Values estimated by a neural network for possibly hypothetical materials (not calculations)

compound  space group  case  theory  remark  result
tetragonal Cu2BeGeS4  I-4  absolute temperature 300 K  ML-DFT (r2SCAN)  -  isotopically pure lattice thermal conductivity 8.8 W/(m K)
cubic SiC  F-43m  B-for-C substitution (BC)  ML-hybrid DFT (HSE06)  further charges may be stable  transition level above valence band (+1/0) 0.19 eV
Cu2V  I4/mmm  (103) surface  ML-DFT (r2SCAN)  -  surface energy 1.95 J/m2
monoclinic Ba3Si2SeO2  P21  -  ML-hybrid DFT (HSE06)  -  electronic permittivity 6.21
monoclinic MgMnScO4  Cm  -  ML-r2SCAN+U+rVV10  -  shear modulus 66 GPa
(110)-oriented tetragonal LiCuBe6Al surface  I41md  -  ML-DFT (r2SCAN)  -  adsorption energy of H by r2SCAN -0.77 eV
Fm-3m NbC(100) on Pnma Mg2SiO4(100)  -  -  ML-r2SCAN+rVV10  this method failed a lab check  work of separation 0.99 J/m²
orthorhombic Cu2MnTi2O8  Pmn21  -  ML-r2SCAN+U, with HSE06's ε∞  -  static dielectric constant 20.2